Estimated by a model fitted to DFT

1. 4H-carborundum, Mg–Si complex (Mg_Si–Si_C): surrogate DFT-HSE06 binding energy (Mg_Si^2- + Si_C^0 -> (Mg_Si-Si_C)^2-, positive means attraction) -0.3 eV
2. HfZrO4 (space group Pc), B on Hf's site next to a vacancy of Zr, an ordered alloy: surrogate DFT-HSE06 (remark: shallow levels aren't counted) trap level Et − Ev (1−/2−) 1.79 eV
3. orthorhombic hafnium dioxide (space group Pca21), H–Ni complex (H_i–Ni_i): estimated DFT-HSE06 (remark: shallow levels aren't counted) trap level Et − Ev (2+/1+) 2.93 eV
4. elemental silicon, Cl–F complex (Cl_i–F_i): estimated DFT-HSE06 (remark: shallow levels aren't counted) trap level Et − Ev (2+/0) 0.22 eV
5. diamond-cubic carbon, Cr_i migration, charge state 0: ML-DFT-HSE06 migration barrier 2.23 eV
6. monoclinic ZrO2 (space group P21/c), Ga on Zr's site next to Li on Zr's site: surrogate DFT-HSE06 binding energy (neutral defects, positive means attraction) 1.24 eV
7. θ-Al2O3 (space group C2/m), Ga on O's site next to Zn on Al's site: estimated DFT-HSE06 (remark: shallow levels aren't counted) trap level Et − Ev (4+/2+) 1.56 eV
8. gallium mononitride, Ag–Cd complex (Ag_Ga–Cd_Ga): ML-predicted DFT-HSE06 (remark: shallow levels aren't counted) trap level Et − Ev (1−/2−) 1.34 eV
9. bixbyite indium sesquioxide, Li–Sn complex (Li_In–Sn_In): estimated DFT-HSE06 binding energy (Li_In^2- + Sn_In^1+ -> (Li_In-Sn_In)^1-, positive means attraction) 0.87 eV
10. tetragonal SrTiO3 (space group I4/mcm), P on Ti's site next to Y on Ti's site: estimated DFT-HSE06 binding energy (P_Ti^1+ + Y_Ti^1- -> (P_Ti-Y_Ti)^0, positive means attraction) 0.09 eV
11. A-lanthanum(III) oxide, Zr–H complex (Zr_La–H_i): estimated DFT-HSE06 (remark: shallow levels aren't counted) trap level Et − Ev (0/1−) 4.97 eV
12. wurtzite AlN (space group P63mc), Sn on Al's site next to Zn on Al's site: estimated DFT-HSE06 binding energy (EF at the CBM, positive means attraction) -0.31 eV
13. germanium, V_Ge-mediated Ru_Ge diffusion, charge state -1: surrogate DFT-r2SCAN migration barrier 1.12 eV